Rough figures, taken from calculations and perturbed at random.

Estimated electron barrier for WIr$_3$/cadmium sulfide (10$\bar{1}$0) (remark: this method failed its lab check) (approximate r2SCAN with HSE06 band edges): 0.29 eV.
According to approximate r2SCAN+rVV10, the work of separation for Imma SiB3(100) on P42/mnm FeGa3(001) equals about 3.0 J/m².
For a pair made of a P atom occupying a Si lattice site and a Ti atom occupying a Hf lattice site in hafnon (HfSiO$_4$), the binding energy (positive if they attract) (P_Si(-1) + Ti_Hf(-2) → P_Si–Ti_Hf(-3)) expected from approximate PBE0 is -0.10 eV.
The binding energy (positive if they attract) (between neutral defects) for a pair made of an In atom occupying a Ga lattice site and a S atom occupying an As lattice site in GaAs, according to approximate HSE06 hybrid DFT, is 0.48 eV.
